Estimates from a network trained on simulations for real and hypothetical materials (not simulated directly)

| formula | method | remark | work of separation [J/m²] |
|---|---|---|---|
| Fd-3m Bi2Ir2O7(111) on Fm-3m NaCl(100) | ML-r2SCAN+rVV10 | this method failed a lab check | 0.63 |
| I41/amd Sn(100) on P63mc CdS(10-10) | ML-r2SCAN+rVV10 | this method failed a lab check | 0.52 |